Machine-learning estimates, not calculations

Cu<sub>3</sub>Au(111) deposited on TaRu(110) by ML-estimated r2SCAN+rVV10 -> work of separation 3.8 J/m²